ML-r2SCAN predicts that MoRh6Zn (space group P4/mmm) has an elastic constant (C44) of 165.9 GPa.
ML-r2SCAN predicts that Ca4YCo4Ag10Au16 (space group I4/mmm) has an elastic constant (C44) of 27.7 GPa.
ML-r2SCAN predicts that V12NiSi3 (space group Pmmm) has an elastic constant (C44) of 94.7 GPa.
ML-r2SCAN predicts that Mg5In2Ga2Fe3Ir (space group P3m1) has an elastic constant (C44) of 35.2 GPa.
ML-r2SCAN+rVV10 gives CuP4O10 (space group P21/m) an elastic constant (C44) of 20.4 GPa.
ML-r2SCAN predicts that MoMnP (space group Pnma) has an elastic constant (C44) of 125.0 GPa.
ML-r2SCAN+U gives Tl3TiF6 (space group R-3m) an elastic constant (C44) of 9.6 GPa.
ML-r2SCAN predicts that Ni7GaSb2 (space group I4/mmm) has an elastic constant (C44) of 84.5 GPa.
ML-r2SCAN gives Ca12Zn2Ga6B (space group P3m1) an elastic constant (C44) of 22.2 GPa.
ML-r2SCAN gives Mg3AgAu2 (space group P4/mmm) an elastic constant (C44) of 57.1 GPa.
ML-r2SCAN+U gives La2ZnTiO6 (space group P21/c) an elastic constant (C44) of 86.6 GPa.
ML-r2SCAN predicts that MnCoGa (space group P-62m) has an elastic constant (C44) of 83.9 GPa.
ML-r2SCAN predicts that NiVGeC (space group P63mc) has an elastic constant (C44) of 101.0 GPa.
ML-r2SCAN+U gives Ca6PdO8 (space group Fm-3m) an elastic constant (C44) of 67.3 GPa.
ML-r2SCAN gives CaY3Rh (space group Pm-3m) an elastic constant (C44) of 14.2 GPa.
ML-r2SCAN predicts that Mg2(PO4)Cl (space group Pna21) has an elastic constant (C44) of 42.3 GPa.
ML-r2SCAN+rVV10 predicts that Fr5SnIrPb4Cl18 (space group Pmn21) has an elastic constant (C44) of 9.8 GPa.
ML-r2SCAN gives Sn2Zn11 (space group Pm-3) an elastic constant (C44) of 37.1 GPa.
ML-r2SCAN+rVV10 gives Fr2MgSnCl12 (space group Fm-3m) an elastic constant (C44) of 9.5 GPa.
ML-r2SCAN predicts that Ta7TiAl3Ru2 (space group P2/c) has an elastic constant (C44) of 91.4 GPa.
ML-r2SCAN gives Mg2SnPt17Rh6 (space group C2/m) an elastic constant (C44) of 100.7 GPa.
ML-r2SCAN predicts that BaTiF6 (space group R-3m) has an elastic constant (C44) of 26.2 GPa.
ML-r2SCAN predicts that Zr3PtO2 (space group P-3) has an elastic constant (C44) of 77.5 GPa.
ML-r2SCAN predicts that CuAg12Pt3Au2 (space group P-3) has an elastic constant (C44) of 34.4 GPa.